Estimates from a network trained on simulations for possibly hypothetical materials

We ran ML-r2SCAN+rVV10 on amorphous Zr66B34 oxynitride with 54% N (remark: a learned potential made the glass) and found that its energy of formation is -2.24 eV per atom.

We ran ML-r2SCAN+rVV10 on a Ru(11-20) contact to WS2 monolayer and found that its energy per unit area to separate the interface into unrelaxed slabs is 1.78 J/m².

We ran ML-r2SCAN+rVV10 on double-layer InCl3 (remark: this method failed a lab check) and found that its separation work is 0.170 J/m².

When AgLa(SeO4)2 [#12] is calculated with ML-HSE06 hybrid DFT, the electronic dielectric constant is 2.91.

We ran ML-r2SCAN with HSE06 band edges on Fe incorporated on the Zn sublattice in Ca2ZnO3 (calcium zinc oxide) [#36] (remark: further charges may be stable) and found that its (+1/0) defect level above the top of the valence band is 3.12 eV.

We ran ML-r2SCAN meta-GGA on an amorphous SiO2/HfO2 gate stack with 3.6×10¹⁴ cations/cm² in its CsO_x dipole layer (remark: a learned potential made the glass; this method failed a lab check; the HfO2 is largely crystalline) and found that its change in threshold voltage is -2.185 V.

When Sn2AsSe [R-3m] is calculated with ML-r2SCAN+rVV10, the Drude plasma energy ħΩ_p is 5.99 eV.

When CoS (cobalt sulfide) [#186] is calculated with ML-r2SCAN meta-GGA, the formation energy is -0.48 eV per atom.

When a-Ge47Te42Se11 (at.%) is calculated with ML-r2SCAN with HSE06's shift (remark: a learned potential made the glass; this method failed a lab check), the estimated E_g (Tauc) is 0.41 eV.

We ran an ML model of the study of a defect (r2SCAN, against HSE06's band edges) on Co incorporated on the Ta sublattice in La3TaO7 (lanthanum tantalum oxide) [#63] (remark: further charges may be stable) and found that its energy of formation of the defect with the Fermi energy at the gap centre, in the growth limit that favours it is 0.03 eV.

We ran ML-r2SCAN+rVV10 on monolayer InSe on VSe2 and found that its energy per unit area to separate the interface into unrelaxed slabs is 0.25 J/m².

When Li3SiTe3 [C2/m] is calculated with ML-HSE06 hybrid DFT, the estimated bandgap is 2.41 eV.

We ran ML-r2SCAN meta-GGA on Ca2LaMg intermetallic [#99] and found that its estimated bandgap is 0.00 eV.

When Ir8As8Te3Se5 [#193] is calculated with ML-r2SCAN meta-GGA, the effective mass of electrons is 0.63 mₑ.

We ran ML-r2SCAN+rVV10 on Rb2Hf9TePb2O23 [#1] and found that its estimated bandgap is 2.59 eV.

We ran ML-r2SCAN meta-GGA on Ta3Nb2Ni18Pd12W5 [#59] and found that its elastic shear modulus is 92 GPa.

When an O-site vacancy in CaTb2O4 (calcium terbium oxide) [#63] is calculated with ML-r2SCAN with HSE06 band edges (remark: further charges may be stable; 4f levels left out), the (+1/0) defect level above the top of the valence band is 4.31 eV.

When amorphous Ca57Si33Sr10 oxide is calculated with ML-r2SCAN+rVV10 (remark: a learned potential made the glass), the density is 3.10 g/cm^3.

We ran ML-r2SCAN meta-GGA on the (1 1 0) facet of LiTiCoSi (lithium titanium cobalt silicide) [#216] and found that its r2SCAN-calculated hydrogen adsorption energy ΔE_H is -1.27 eV.

We ran ML-r2SCAN meta-GGA on W54Zr46 metallic glass (at.%) (remark: a learned potential made the glass; the modulus is about 15% above a fully relaxed glass's) and found that its E is 112 GPa.

We ran ML-r2SCAN meta-GGA on the (11-20) surface of Ba24Zr5TiO36 [P-3] and found that its valence band maximum below the vacuum level is 3.50 eV.

When hexagonal MoTe2(0001) with a Tb(0001) overlayer is calculated with ML-r2SCAN+rVV10 (remark: this method failed a lab check), the interface separation energy is 1.35 J/m².

We ran ML-r2SCAN+rVV10 with HSE06 band edges on Sr-terminated SrHfO3(101) with a Ga(010) overlayer and found that its Schottky barrier height for electrons is 2.05 eV.

We ran ML-r2SCAN+rVV10 with HSE06 band edges on monolayer ZrSe2 on TaC(100) (remark: this method failed a lab check) and found that its Schottky barrier height for electrons is 0.23 eV.